Fm-3m Be2C(111) on P-43m Cu3VSe4(110) by ML-r2SCAN+rVV10 with HSE06 band edges -> valence band offset ΔE$_v$ (positive if lower in the substrate) 0.7 eV
rhombohedral Ga$_3$PO$_7$(11-20)/orthorhombic Sr$_2$SnS$_4$(100), coincidence cell 2 by ML-r2SCAN+rVV10 with HSE06 band edges -> valence band offset ΔE$_v$ (positive if lower in the substrate) -1.5 eV
orthorhombic YF$_3$(101)/trigonal ZrSe$_2$(0001) by ML-r2SCAN+rVV10 with HSE06 band edges -> valence band offset ΔE$_v$ (positive if lower in the substrate) -4.8 eV
trigonal CaMg$_2$Bi$_2$(0001)/half-Heusler LiZnP(110) by ML-r2SCAN+rVV10 with HSE06 band edges -> valence band offset ΔE$_v$ (positive if lower in the substrate) 1.0 eV
α-BiTaO$_4$(110)/LaGaN$_2$(110) [Pmc2$_1$] [wurtzite (10-10)], coincidence cell 2 by ML-r2SCAN+rVV10 with HSE06 band edges -> valence band offset ΔE$_v$ (positive if lower in the substrate) -2.2 eV
Fm-3m CsF(100) on I-42d SiO2(001) by ML-r2SCAN+rVV10 with HSE06 band edges -> valence band offset ΔE$_v$ (positive if lower in the substrate) 2.5 eV
cubic ZnS(100)/tetragonal CdZnTe$_2$(100) [zincblende (110)] by ML-r2SCAN+rVV10 with HSE06 band edges -> valence band offset ΔE$_v$ (positive if lower in the substrate) -1.1 eV
trigonal MgCl$_2$(0001)/tetragonal HgCdTe$_2$(001) [zincblende (100)] by ML-r2SCAN+rVV10 with HSE06 band edges -> valence band offset ΔE$_v$ (positive if lower in the substrate) -4.0 eV
rock-salt MgO(100)/rhombohedral PrAlO$_3$(10-14) by ML-r2SCAN+rVV10 with HSE06 band edges (remark: 4f levels left out) -> valence band offset ΔE$_v$ (positive if lower in the substrate) 1.1 eV
orthorhombic Na$_2$S$_5$(110)/cubic TiCoSb(100) by ML-r2SCAN+rVV10 with HSE06 band edges -> valence band offset ΔE$_v$ (positive if lower in the substrate) -0.8 eV
P-3m1 BaMg2P2(0001) on I4/mcm SrS2(112) by ML-r2SCAN+rVV10 with HSE06 band edges -> valence band offset ΔE$_v$ (positive if lower in the substrate) 0.0 eV
F-43m SiC(110) on P63mc MgTe(10-10) by ML-r2SCAN+rVV10 with HSE06 band edges -> valence band offset ΔE$_v$ (positive if lower in the substrate) -0.4 eV